Machine-learning estimates, not calculations

Sn on Hf's site next to interstitial Cr in monoclinic HfO2 in P21/c was studied in surrogate HSE (remark: shallow levels aren't counted), where its (+3/+2) level relative to the valence band maximum equals 2.12 eV.